Q: What does ML-r2SCAN meta-GGA give for WMo6Re2C9 (space group P321)?
A: The predicted energy gap is 0.00 eV.

Q: What does ML-r²SCAN+rVV10 give for C20H16CoN6O10 (space group P-1)?
A: The predicted energy gap is 1.48 eV.

Task: estimate the ML-r2SCAN meta-GGA result for Sr2Rh6As5 (space group I4/mmm).
Answer: predicted energy gap 0.00 eV

Q: What does ML-optB86b-vdW give for PdCr2S4 (space group Fd-3m)?
A: The predicted energy gap is 0.00 eV.

Task: estimate the ML-r²SCAN+U result for sodium gadolinium tungstate (space group C2/c).
Answer: predicted energy gap 4.14 eV

Task: estimate the ML-r2SCAN meta-GGA result for SrNi2Al3 (space group C2/m).
Answer: predicted energy gap 0.00 eV

Q: What does ML-r2SCAN meta-GGA give for Ca2La9YGa4Mo8 (space group R3m)?
A: The predicted energy gap is 0.00 eV.

Task: estimate the ML-r²SCAN+rVV10 result for ZrWO4 (space group Cmmm).
Answer: predicted energy gap 0.00 eV